Machine-learning estimates, not calculations

We ran surrogate r²SCAN+rVV10 on a Ta2N(11-2-1) (P-31m)/SrPd5(10-10) (P6/mmm) junction and found that its ideal work of separation (W_sep) is 4.37 J m-2. When a ScGe(001) (Cmcm)/YCu5(10-10) (P6/mmm) junction is calculated with surrogate r²SCAN+rVV10, the ideal work of separation (W_sep) is 2.42 J m-2. When Pb(111) on TiSi-ended Ti5Si3(10−11) (Mn5Si3 structure) is calculated with surrogate r²SCAN+rVV10 (remark: this method has passed no lab check, and failed one on pairs that react), the separation work is 1.68 J m-2. When a LuRh2(110) (Fd-3m)/RuAl(111) (Pm-3m) junction is calculated with surrogate r²SCAN+rVV10, the ideal work of separation (W_sep) is 4.63 J m-2. We ran surrogate r²SCAN+rVV10 on a TaO2(101) (P4_2/mnm)/CaMgC2O6(10-11) (R-3) junction (remark: this method failed a lab check: work of separation) and found that its ideal work of separation (W_sep) is 1.09 J m-2. When Im-3m W(111) on Fd-3m TiW(100) [bcc (100)] is calculated with surrogate r²SCAN+rVV10, the ideal work of separation (W_sep) is 5.19 J m-2. We ran surrogate r²SCAN+rVV10 on a PbTi3O7(100) (P2_1/m)/Sr3BiN(110) (Pm-3m) junction and found that its ideal work of separation (W_sep) is 1.24 J m-2. When a Nb5Si3(101) (I4/mcm)/K2SO4(100) (Pnma) junction is calculated with surrogate r²SCAN+rVV10 (remark: this method failed a lab check: work of separation), the ideal work of separation (W_sep) is 0.78 J m-2. When a CuGaS2(110) (I-42d)/In4Sn3O12(001) (P-1) junction is calculated with surrogate r²SCAN+rVV10, the ideal work of separation (W_sep) is 1.04 J m-2. We ran surrogate r²SCAN+rVV10 on a TaO2(110) (P4_2/mnm)/NiMnSb(111) (F-43m) junction and found that its ideal work of separation (W_sep) is 2.14 J m-2. When Pmmn TaNi3(100) on P21/c MoO2(100) is calculated with surrogate r²SCAN+rVV10, the ideal work of separation (W_sep) is 2.54 J m-2. We ran surrogate r²SCAN+rVV10 on P6/mmm FeSn(20-21) on I-42m Ag2ZnSnS4(103) (remark: this method failed a lab check: work of separation) and found that its ideal work of separation (W_sep) is 1.55 J m-2. When P-3m1 Ti2O(0001) on C2/m CuAl(001) is calculated with surrogate r²SCAN+rVV10, the ideal work of separation (W_sep) is 3.72 J m-2. When a CaMg2As2(10-11) (P-3m1)/TlSbTe2(0001) (R-3m) junction is calculated with surrogate r²SCAN+rVV10, the ideal work of separation (W_sep) is 0.4 J m-2. When a Na(100) (Im-3m)/BaAgSb(0001) (P6_3/mmc) junction is calculated with surrogate r²SCAN+rVV10 (remark: this method failed a lab check: work of separation), the ideal work of separation (W_sep) is 0.62 J m-2. When a SrNb2O6(010) (P2_1/c)/SiC(110) (F-43m) junction is calculated with surrogate r²SCAN+rVV10, the ideal work of separation (W_sep) is 1.91 J m-2.